Rough figures, taken from calculations and perturbed at random

approximate HSE06 run on InGaZnO4 (space group P2/m), (Sn_Ga + H_i) complex, alloy with ordered site occupancy finished: binding energy (positive if they attract) (between neutral defects) = -0.51 eV
approximate HSE06 run on m-HfO2, (N_O + S_O) complex (remark: N_O–S_O(+5) may not be converged; the host may rearrange around N_O(+3); a level of N_O–S_O may be missing) finished: binding energy (positive if they attract) (N_O(+3) + S_O(+2) → N_O–S_O(+5)) = 2.04 eV
approximate HSE06 run on alpha-Al2O3 (space group R-3c), C on Al's site next to Ti on Al's site (remark: C_Al–Ti_Al(-1) has rearranged away from the named sites) finished: binding energy (positive if they attract) (C_Al(-1) + Ti_Al(0) → C_Al–Ti_Al(-1)) = 1.8 eV
approximate HSE06 run on wurtzite GaN (space group P6_3mc), (Cd_Ga + Cd_Ga) complex finished: binding energy (positive if they attract) (between neutral defects) = -0.04 eV